# Machine-learning estimates for real and hypothetical materials (not first-principles results)

compound  method  remark  electron barrier [eV]
rhombohedral MoB$_{2}$(10$\bar{1}$4)/monoclinic In$_{6}$S$_{7}$(100) interface  ML-r2SCAN+rVV10 with HSE06 band edges  this method failed a lab check  0.21
Cmcm CrB(111) on R-3m Bi2Te2Se(0001)  ML-r2SCAN+rVV10 with HSE06 band edges  this method failed a lab check  -0.76
C2/c Pd5B2(100) on P-4m2 InGaP2(100) [zincblende (110)]  ML-r2SCAN+rVV10 with HSE06 band edges  this method failed a lab check  1.00
B2 HoHg(110)/hexagonal CaIn$_{2}$P$_{2}$(10$\bar{1}$0) interface, fit 2  ML-r2SCAN+rVV10 with HSE06 band edges  this method failed a lab check; 4f levels left out  1.27